Machine-learning estimates, not calculations

| crystal | method | remark | work of interfacial separation [J/m²] |
|---|---|---|---|
| hexagonal YSi2(10-11)/RbO(011) | surrogate r2SCAN+rVV10 | this method failed a lab check: work of separation | 0.39 |
| Ti8C5(01-12)/Na3OCl(100) | surrogate r2SCAN+rVV10 | this method failed a lab check: work of separation | 2.05 |
| Al(100)/InAs(100) | surrogate r2SCAN+rVV10 | this method failed a lab check: work of separation | 1.5 |
| Im-3m Nb(110) on Fm-3m AgCl(110) | surrogate r2SCAN+rVV10 | this method failed a lab check: work of separation | 2.63 |
| LiRhO2(10-14)/Sr3Sn2O7(100) | surrogate r2SCAN+rVV10 | - | 1.05 |
| P-62m NaO(10-10) on I4/mmm OsAl2(101) | surrogate r2SCAN+rVV10 | - | 2.25 |
| I4/mcm Mo2B(001) on Cmcm YGe(111) | surrogate r2SCAN+rVV10 | - | 3.47 |
| V2C(010)/KPrTe2(10-14) | surrogate r2SCAN+rVV10 | this method failed a lab check: work of separation | 1.78 |
| Pm-3m FeCo(110) on I4/mcm W2B(211) | surrogate r2SCAN+rVV10 | - | 5.39 |
| HgIn(01-12)/Ta2Si(211) | surrogate r2SCAN+rVV10 | - | 2.05 |
| Fd-3m CoCr2O4(110) on Fddd Ag2SO4(011) | surrogate r2SCAN+rVV10 | - | 1.11 |
| HoS(100)/SrTiO3(100) | surrogate r2SCAN+rVV10 | this method failed a lab check: work of separation | 2.58 |
| Pm-3m CsPbCl3(110) on P21/c Ca3WO6(010) | surrogate r2SCAN+rVV10 | - | 1.12 |
| R-3m Ge4As2Te7(0001) on R-3m Ba2PCl(0001) | surrogate r2SCAN+rVV10 | - | 0.18 |
| Co2Si(100)/KPrO2(10-14) | surrogate r2SCAN+rVV10 | this method failed a lab check: work of separation | 1.53 |
| HoMg(100)/Pt(111) | surrogate r2SCAN+rVV10 | - | 4.75 |
| HgPo(110)/Hf3Al3C5(0001) | surrogate r2SCAN+rVV10 | - | 2.22 |
| P-3m1 Ge2As2Te5(0001) on Cmcm MgTi2O5(001) | surrogate r2SCAN+rVV10 | - | 0.35 |
| Mg2PN3(100)/Si2N2O(100) | surrogate r2SCAN+rVV10 | - | 0.92 |
| Fd-3m LaMg2(100) on Pm-3m NdZn(111) | surrogate r2SCAN+rVV10 | - | 2.09 |
| Co2FeAl(111)/TbPO4(100) | surrogate r2SCAN+rVV10 | this method failed a lab check: work of separation | 1.21 |
| MoC(10-10)/NdMg2(110) | surrogate r2SCAN+rVV10 | - | 3.23 |
| SrPd2(100)/Cu2CdSiTe4(001) | surrogate r2SCAN+rVV10 | this method failed a lab check: work of separation | 1.38 |
| Mg(10-10)/YScO3(100) | surrogate r2SCAN+rVV10 | this method failed a lab check: work of separation | 1.23 |